{"formula": "Cs2HgSnSe4", "sg": "C2/m", "xc": "ML-r2SCAN+rVV10", "predicted bandgap [eV]": 1.86}
{"formula": "La3Mg3Ga3Hg6Pt7", "sg": "I4/mcm", "xc": "ML-r2SCAN", "predicted bandgap [eV]": 0.00}